# Surrogate-model predictions for materials that may not exist

## TiZn6Zr2 [P6/mmm]
ML-r²SCAN results
unscreened plasma frequency: 3.7 eV

## amorphous SiO2/HfO2 interface modified by a layer of promethium oxide
ML-r²SCAN results
remark: a learned potential made the glass; this method failed a lab check; the HfO2 is largely crystalline
threshold voltage shift ΔVth: -0.55 V

## Cl5NpRb [C2/c]
ML-r²SCAN results
ε_elec from r2SCAN: 2.9

## Co2PdS4Te2 [P-3m1]
ML-r²SCAN results
electrical resistivity at 300 K: 47 μΩ-cm

## Mo with H in solid solution (800 K)
ML-r²SCAN results
intergranular segregation free energy: -0.8 eV

## BaS(100) [Fm-3m] on SrBiO3(10-1) [P21/c]
ML-r²SCAN+rVV10 with HSE06 band edges results
ΔEv (BaS relative to SrBiO3): -0.4 eV

## ordered Sb2S1.5Se1.5 [Cm]
ML-r²SCAN+rVV10 results
formation energy from the elements: -0.3 eV/atom

## 4H SiC(11-20) grown on BN(0001) [P63/mmc]
ML-r²SCAN+rVV10 results
remark: this method failed a lab check
work of separation W_sep: 0.4 J m⁻²

## non-crystalline Si24.6La10Mg3.8O48.6N12.9
an ML model of a learned potential results
dens.: 3.8 g/cm³

## AuIr4Ti3Zn4 [Fm-3m]
ML-r²SCAN results
predicted electronic band gap: 0.0 eV

## TiIr3 on 3C-SiC(110)
ML-r²SCAN results
areal energy density of the interface: 2.0 J m⁻²

## Al2Dy2O11Sr4Zn [C2/c]
ML-r²SCAN, quasi-harmonic to first order results
mean linear thermal expansion coefficient at 300 K from r2SCAN: 11 ppm/°C

## InGaN2(100) [Pmc21] [wurtzite (11-20)] grown on Ga2O3(01-12) [R-3c], coincidence cell 2
ML-r²SCAN+rVV10 results
remark: this method failed a lab check
work of separation W_sep: 2.7 J m⁻²

## SrHCl(001) [P4/nmm] on AgAlSe2(101) [I-42d]
ML-r²SCAN+rVV10 with HSE06 band edges results
ΔEv (SrHCl relative to AgAlSe2): -1.2 eV

## Cs2CuCl3 [C2/c]
ML-r²SCAN and r²SCAN+rVV10 results
low-frequency dielectric constant: 5.9

## non-crystalline Bi-Nb-Ga-Zn-O (cation ratio Bi:Nb:Ga:Zn = 57:32:7:4)
ML-r²SCAN+rVV10 results
remark: a learned potential made the glass
Young modulus: 57 GPa

## Ga0.625Al0.375Sb/In0.1875Al0.25Ga0.5625P heterojunction on InP(110)
ML-HSE06+SOC results
remark: this method failed a lab check
ΔEc (In0.1875Al0.25Ga0.5625P relative to Al0.375Ga0.625Sb): -0.3 eV

## As3Nb18S25SbY6 [P1]
ML-r²SCAN results
compression modulus: 108 GPa

## ordered K0.25Li0.75GaTe2 [Cc]
ML-HSE results
predicted electronic band gap: 2.1 eV

## Cr3Tl gate electrode on amorphous ZrO2
ML-r²SCAN results
remark: a learned potential made the glass; this method failed a lab check
effective work function of the metal on the dielectric: 4.1 eV

## MoIr/AlN(000-1) stack
ML-r²SCAN with HSE06 band edges results
remark: this method failed a lab check
n-type SBH: 2.5 eV

## Na2O8Pt3 [C2/m]
ML-r²SCAN results
remark: without LO-TO splitting
ω_max(Γ): 650 cm⁻¹

## SnTe2 (tin ditelluride) [I4/mcm], Sn–Te antisite pair, charge: 0
ML-r²SCAN+rVV10 results
energy cost of swapping two nearby atoms: 1.1 eV

## C3Li7NO5 [P21/c]
ML-r²SCAN+rVV10 results
formation energy from the elements: -1.6 eV/atom

## In0.5Ga0.5As0.9375Sb0.0625/InP heterojunction on InP(001)
ML-HSE06+SOC results
remark: this method failed a lab check
ΔEc (InP relative to In0.5Ga0.5As0.9375Sb0.0625): 0.3 eV

## Br4KV [I-4]
ML-r²SCAN+U+rVV10 results
effective mass of holes: 5 m0

## CoGe2Mn [R3m]
ML-r²SCAN results
shear modulus G: 54 GPa

## NiGe(001) [Pnma] grown on Nb3Si2(110) [P4/mbm]
ML-r²SCAN+rVV10 results
remark: this method failed a lab check
work of separation W_sep: 3.6 J m⁻²

## ordered Al0.75In0.25Sb0.5As0.5 [P3], Mn substituting for In
ML-r²SCAN+rVV10 with HSE06 band edges results
remark: further charges may be stable
(0/1−) CTL above the VBM: 0.2 eV

## Ta3AlC2(0001) [P63/mmc] grown on Ca4As2O(101) [I4/mmm]
ML-r²SCAN+rVV10 results
remark: this method failed a lab check
work of separation W_sep: 1.8 J m⁻²

## AlBiRa2S5 [Pnma], (010) slab, from the bulk band edges
ML-r²SCAN+rVV10 results
E_vac − E_VBM: 4.3 eV

## I-42m NiSi3P4(102) on Pna21 BeSiN2(010)
ML-r²SCAN+rVV10 with HSE06 band edges results
ΔEv (NiSi3P4 relative to BeSiN2): 3.1 eV